{"formula": "I4_1/amd YSi2 (001)/Cc Cu2GeS3 (010) interface, coincidence cell 2", "xc": "ML-r²SCAN+rVV10 with HSE06 band edges", "remark": "this method failed a lab check", "φBn [eV]": 0.5}
{"formula": "Fm-3m Co2FeAl (100)/Fm-3m ZrO2 (111) interface", "xc": "ML-r²SCAN+rVV10 with HSE06 band edges", "remark": "this method failed a lab check", "φBn [eV]": 1.4}
{"formula": "I4/mmm TiAl3 (001)/C2/m HgCdO2 (11-1) interface", "xc": "ML-r²SCAN+rVV10 with HSE06 band edges", "remark": "this method failed a lab check", "φBn [eV]": -0.1}
{"formula": "P6_3/mmc Ti2AlC (0001)/I-42d AgInTe2 (110) interface, coincidence cell 2", "xc": "ML-r²SCAN+rVV10 with HSE06 band edges", "remark": "this method failed a lab check", "φBn [eV]": -0.1}
{"formula": "Pnma PtSi (100)/P4_2/mnm MgSb2O6 (100) interface", "xc": "ML-r²SCAN+rVV10 with HSE06 band edges", "remark": "this method failed a lab check", "φBn [eV]": 0.0}
{"formula": "P63/mmc Ti3AlC2(0001) on Pnma Sr2Ge(100)", "xc": "ML-r²SCAN+rVV10 with HSE06 band edges", "remark": "this method failed a lab check", "φBn [eV]": 0.1}
{"formula": "Im-3m W (110)/I4/mmm Ba4Sb2O (001) interface", "xc": "ML-r²SCAN+rVV10 with HSE06 band edges", "remark": "this method failed a lab check", "φBn [eV]": -0.1}
{"formula": "Fm-3m Ag (111)/R-3c Ba3W2O9 (11-23) interface", "xc": "ML-r²SCAN+rVV10 with HSE06 band edges", "remark": "this method failed a lab check", "φBn [eV]": 1.3}
{"formula": "Fm-3m Pt (100)/Immm Rb2PtS2 (011) interface", "xc": "ML-r²SCAN+rVV10 with HSE06 band edges", "remark": "this method failed a lab check", "φBn [eV]": 1.0}
{"formula": "I4/m Nb4N5 (100)/I-42d SiO2 (101) interface", "xc": "ML-r²SCAN+rVV10 with HSE06 band edges", "remark": "this method failed a lab check", "φBn [eV]": 3.1}
{"formula": "Fm-3m Pd (111)/F-43m AlP (110) interface", "xc": "ML-r²SCAN+rVV10 with HSE06 band edges", "remark": "this method failed a lab check", "φBn [eV]": 0.8}
{"formula": "P6_3/mmc V2AlC (10-10)/Cmcm TlI (010) interface", "xc": "ML-r²SCAN+rVV10 with HSE06 band edges", "remark": "this method failed a lab check", "φBn [eV]": 0.5}
{"formula": "Pm-3m AuZn(110) on P21/m TiS3(001)", "xc": "ML-r²SCAN+rVV10 with HSE06 band edges", "remark": "this method failed a lab check", "φBn [eV]": 0.2}
{"formula": "Fm-3m Ag (111)/Pmn2_1 AgCd2GaS4 (100) interface", "xc": "ML-r²SCAN+rVV10 with HSE06 band edges", "remark": "this method failed a lab check", "φBn [eV]": 0.7}
{"formula": "P4_2/mnm IrO2 (100)/P-4m2 HgCdTe2 (112) [zincblende (110)] interface", "xc": "ML-r²SCAN+rVV10 with HSE06 band edges", "remark": "this method failed a lab check", "φBn [eV]": -0.1}
{"formula": "I4/mmm La2BiO2 (101)/P6_322 BaAl2O4 (0001) interface", "xc": "ML-r²SCAN+rVV10 with HSE06 band edges", "remark": "this method failed a lab check", "φBn [eV]": 1.1}
{"formula": "P-3m1 Sb2Te (0001)/P-4m2 AlGaAs2 (100) [zincblende (110)] interface", "xc": "ML-r²SCAN+rVV10 with HSE06 band edges", "remark": "this method failed a lab check", "φBn [eV]": 1.1}
{"formula": "C2/m Ti8Se3 (20-1)/Pm-3m Mg3NF3 (100) interface", "xc": "ML-r²SCAN+rVV10 with HSE06 band edges", "remark": "this method failed a lab check", "φBn [eV]": 1.8}
{"formula": "Fm-3m Ca (111)/P-1 Fe3Al2Si3 (001) interface", "xc": "ML-r²SCAN+rVV10 with HSE06 band edges", "remark": "this method failed a lab check", "φBn [eV]": 0.9}
{"formula": "Pa-3 PdSb2 (111)/P-3m1 Ge2Sb2Te5 (0001) interface", "xc": "ML-r²SCAN+rVV10 with HSE06 band edges", "remark": "this method failed a lab check", "φBn [eV]": 0.0}
{"formula": "I4/mcm TiSb2 (101)/P-3m1 Pr2O2S (0001) interface", "xc": "ML-r²SCAN+rVV10 with HSE06 band edges", "remark": "this method failed a lab check; 4f levels left out", "φBn [eV]": 1.0}
{"formula": "P6_3/mmc Nd (0001)/C2/c Ta2O5 (100) interface", "xc": "ML-r²SCAN+rVV10 with HSE06 band edges", "remark": "this method failed a lab check; 4f levels left out", "φBn [eV]": 0.4}
{"formula": "Pm-3m NiAl(110) on Amm2 BaTiO3(010)", "xc": "ML-r²SCAN+rVV10 with HSE06 band edges", "remark": "this method failed a lab check", "φBn [eV]": 0.1}
{"formula": "I4/mcm Zr2Ni(101) on P63mc InP(10-10)", "xc": "ML-r²SCAN+rVV10 with HSE06 band edges", "remark": "this method failed a lab check", "φBn [eV]": 0.4}
{"formula": "P4/nmm PaAs2 (001)/Pnnm Bi2O2S (110) interface", "xc": "ML-r²SCAN+rVV10 with HSE06 band edges", "remark": "this method failed a lab check", "φBn [eV]": -0.1}
{"formula": "P6_3/mmc Ti (0001)/Pbcm TlF (100) interface", "xc": "ML-r²SCAN+rVV10 with HSE06 band edges", "remark": "this method failed a lab check", "φBn [eV]": 0.7}
{"formula": "Fm-3m Ir (110)/I4/mmm Ba2ZrO4 (001) interface", "xc": "ML-r²SCAN+rVV10 with HSE06 band edges", "remark": "this method failed a lab check", "φBn [eV]": 1.4}
{"formula": "P-3m1 NiTe2(0001) on P42/mnm TiO2(101)", "xc": "ML-r²SCAN+rVV10 with HSE06 band edges", "remark": "this method failed a lab check", "φBn [eV]": 0.7}
{"formula": "Fm-3m Rh(110) on F-43m GaP(110)", "xc": "ML-r²SCAN+rVV10 with HSE06 band edges", "remark": "this method failed a lab check", "φBn [eV]": 1.3}
{"formula": "Fd-3m TiW (110) [bcc (110)]/Fm-3m Li3Sb (100) interface, coincidence cell 3", "xc": "ML-r²SCAN+rVV10 with HSE06 band edges", "remark": "this method failed a lab check", "φBn [eV]": 0.3}
{"formula": "P63/mmc Hf2S(0001) on C2/m As2Te3(100)", "xc": "ML-r²SCAN+rVV10 with HSE06 band edges", "remark": "this method failed a lab check", "φBn [eV]": 0.3}
{"formula": "Fm-3m Ac (110)/Pm-3m SrTiO3 (100) interface, coincidence cell 2", "xc": "ML-r²SCAN+rVV10 with HSE06 band edges", "remark": "this method failed a lab check", "φBn [eV]": 0.1}